Machine-learned estimates follow: all values approximate what the named method would give, and none is a calculation or measurement. Some random noise has been added.

We consider Rh(001) on quartz-type SiO2(0001) with 1.9 atoms/nm² of Cl trapped beneath the film (remark: this method failed a lab check: a work of adhesion's change between two substrates), for which the estimated r2SCAN+rVV10 impurity-modified work of separation is about 0.3 J/m².
If you need the relaxed work of separation (cost per unit area of detaching the film, with the impurity on the more favourable face) for the Nb(110)/delafossite-type PtCoO2(01-12) boundary decorated with 2.2 H atoms per square nanometre (remark: this method has passed no lab check, and failed one on pairs that react), estimated r2SCAN+rVV10 gives 3.8 J/m².
Method: estimated HSE06; property: neutral binding energy (referenced to the two isolated neutral defects, positive if pairing is favoured); structure: a vacancy on the Ti sublattice adjacent to Cr on the Ti sublattice in SrTiO3 (I4/mcm); value: 1.6 eV.
The defect-pair binding energy (all species neutral, positive for attraction) obtained with estimated HSE06 for Bi occupying one Ge site paired with the Ga-on-Ge substitution at nearest-neighbour distance in SiGe (F-43m) is 1.0 eV.
Using estimated HSE06, we find that the defect-defect binding energy for BeO (P63mc) containing an extra Sc atom between lattice sites and substitutional Te on the O site as nearest neighbours (remark: all defects neutral) is about -0.4 eV.
The estimated r2SCAN functional places the interface segregation energy (referenced to the dopant inside the semiconductor, negative if the best interface site attracts it) for an interstitial Zr atom located at the Ge(111)/Ni2P boundary (remark: an idealized interface) at -4.60 eV.
We consider the F interstitial next to a single S interstitial in zinc-blende InP, for which the estimated HSE06 neutral-pair binding energy (positive when the pair is more stable than its separate neutral parts) is about 1.2 eV.
Estimated HSE06 puts the neutral-pair binding energy for a pair of adjacent defects in bulk 2H-MoS2 comprising the Na-on-Mo substitution and the S monovacancy at 2.18 eV.
The entry for the Mn_i defect and one Mn atom in place of a host Ge atom in adjacent positions in the SiGe, ordered as zinc blende (the real alloy is random) lattice (remark: all defects neutral) records the estimated HSE06 defect-defect binding energy as 1.98 eV.
The short answer is that the estimated r2SCAN segregation energy (final minus initial energy as the dopant leaves the semiconductor interior for the best interface site) for interstitial Zr at the Si(001) face beneath a layer of amorphous Ga2O3 (remark: an idealized interface; a learned potential made the glass) is -1.6 eV.
The defect-pair binding energy (all species neutral, positive for attraction) for Ti at an interstitial site with the H_i defect as its nearest neighbour in HfSiO4, according to estimated HSE06, is 0.7 eV.
The estimated HSE06 number for the binding energy (drop in energy from two distant neutral defects to one neutral pair) of Ca occupying one Mo site adjacent to a single Se vacancy in monolayer MoSe2 is 2.4 eV.
We consider C40-type TaSi2(0001) covered first with 3.0 Cl atoms per square nanometre and then with Ag(001) (remark: this method has passed no lab check, and failed one on pairs that react), for which the estimated r2SCAN+rVV10 relaxed work of separation (impurity left on the energetically preferred surface) is about 0.66 J/m2.
Evaluating the minimum segregation energy (interface minus semiconductor interior, at the most favourable site) for an interface between Rh2Si and Si(110) containing the C-on-Si substitution (remark: an idealized interface) with estimated r2SCAN gives -0.12 eV.
Property: interstitial-to-cluster binding energy; system: an interstitial Na atom attached to a monovacancy with one S substituted in its first shell in silicon (remark: all defects neutral); estimated HSE06 value: 2.7 eV.
As for a vacancy with one Ga on neighbouring lattice sites in Ge after capturing the F interstitial, the trapping energy (energy released when the neutral cluster binds one more neutral interstitial) with estimated HSE06 comes out at about 2.5 eV.
For reference, the estimated r2SCAN work of separation (relaxed separated slabs minus the joined interface, per unit area, with the impurity on its preferred side) for Sn(100) bonded to TaN(001) (rock salt structure) with 6.2 O atoms per square nanometre in between (remark: not checked against measurements) is 0.1 J/m².
The predicted relaxed work of adhesion for rock salt-type TaN(110) coated with K(110), with 9.0 atoms/nm² of O at the boundary (remark: not checked against measurements), using estimated r2SCAN, is 1.3 J/m².
